These calculated values have been blurred a little, so none is exact.

Next is Si_B-Vac_B in cubic boron arsenide (F4̄3m), where approximate r²SCAN puts the (0/+) donor level above the valence band at about 0.5 eV.
If approximate r²SCAN is used for Vac_Ga-mediated Y_Ga diffusion in wurtzite gallium nitride (q = -3), the resulting highest transition state energy for dopant hopping is about 0.7 eV.
Using approximate r²SCAN, we find that the highest transition state energy for dopant hopping for Vac_Ag-mediated Mg_Ag diffusion in fcc silver is 0.70 eV.
Question: For Ta interstitial migration in orthorhombic yttrium fluoride (q = +5) (remark: The lowest form's or the saddle's largest moves, in the smaller cell and then in HSE06, add up to over 0.8 Å, so HSE06's value is less sure), what is the migration barrier Em in the [0 1 0] direction in approximate r²SCAN? Answer: about 1.14 eV.
For a WIr₃ contact to 3C-SiC(110) (remark: this method failed its lab check), we find the approximate r²SCAN with HSE06 band edges n-type Schottky barrier to be about 0.7 eV.
Method: approximate HSE06 + spin-orbit coupling; property: hole barrier from In₀.₃₁₂₅Ga₀.₆₈₇₅P into Si₀.₁₂₅Ge₀.₈₇₅; structure: the InGaP (In fraction 0.3125)/SiGe (Ge fraction 0.875) heterojunction on a (110) GaAs substrate; value: -0.95 eV.
With approximate r²SCAN, the energy barrier for three-dimensional migration for Cu migration by the vacancy mechanism in Ta (Im-3m, bcc, on Ta's site, paired with a vacancy of Ta) is about 1.23 eV.
With exchange and correlation described by approximate r²SCAN, the complex binding energy ((Al_Hf–Y_Hf)⁰ from Al_Hf⁰ + Y_Hf⁰, positive if bound) for Al on Hf's site next to Y on Hf's site in HfZrO4 (Pc, an ordered alloy) (remark: the host may rearrange around Al_Hf–Y_Hf(0)) is 0.71 eV.
The entry for Sc_Mg-Vac_O in rock-salt magnesium oxide records the approximate HSE06 complex binding energy (neutral pair from neutral constituents, positive if bound) as 0.45 eV.
Approximate r²SCAN | Vac_Pt-mediated Mn_Pt diffusion in fcc platinum (remark: In r2SCAN the guest polarises the host, so that the supercell has 16 Bohr magnetons at the lowest form, and 8 at the saddle) | diffusion activation energy Q | about 1.50 eV
The short answer is that the approximate dielectric-dependent hybrid + spin-orbit coupling electron barrier from β-Al₀.₇₅In₀.₂₅GaO₃ into β-Al₀.₂₅Ga₁.₇₅O₃ for the β-Al₀.₇₅In₀.₂₅GaO₃/β-(Al₀.₁₂₅Ga₀.₈₇₅)₂O₃ heterojunction on a (001) β-Al₀.₇₅In₀.₂₅GaO₃ substrate is about -0.2 eV.
Here the complex binding energy (neutral pair from neutral constituents, positive if bound) for Sr_Hf-Y_Hf in HZO (Pc, modeled as an ordered alloy) is given by approximate HSE06 as 0.4 eV.
Within approximate r²SCAN, the energy barrier for three-dimensional migration for Pt interstitial migration in corundum alumina (q = 0) (remark: r2SCAN's barrier changed by +0.32 eV from the smaller supercell to the larger, so it may not be converged in the cell's size) comes to about 1.67 eV.
For a system consisting of the N_O defect in cubic scandium oxide (Ia3̄), the approximate HSE06 (-/0) acceptor level above the valence band is about 2.4 eV.
For the metastable (5+/6+) transition level below the conduction band of C_O-Cl_O in baddeleyite (zirconia) (remark: a level of C_O–Cl_O may be missing), approximate HSE06 yields 3.1 eV.
